Estimates, from a fitted model

MgSe2 is characterized by a room-temperature ML-estimated electron work function of 4.44 eV.